Calculated results with some random noise added

At the approximate hybrid DFT (HSE06) level, a vacancy of Sc next to interstitial H in cubic Sc2O3 (Ia-3) shows an E_bind for (V_Sc-Hᵢ)× formed from V_Sc′ + Hᵢ• (energy cost of separating the pair) of 2.07 eV.
According to approximate hybrid DFT (HSE06), Ge incorporated on the Zr sublattice next to an interstitial F atom in monoclinic ZrO₂ (remark: Ge_Zr–F_i can rearrange into a lower defect; the host may rearrange around F_i(0); F_i can rearrange into a lower defect) has an E_bind for (Ge_Zr-Fᵢ)× formed from Ge_Zr× + Fᵢ× (energy cost of separating the pair) of 0.54 eV.
According to approximate hybrid DFT (HSE06), C incorporated on the O sublattice next to Hf incorporated on the Ga sublattice in monoclinic Ga₂O₃ has an E_bind for neutral defects (energy cost of separating the pair) of -0.23 eV.
According to approximate hybrid DFT (HSE06), Ga on Ge's site next to a vacancy of Ge in diamond-cubic Ge (Fd-3m) has an E_bind for (Ga_Ge-V_Ge)′′ formed from Ga_Ge′ + V_Ge′ (energy cost of separating the pair) of 0.29 eV.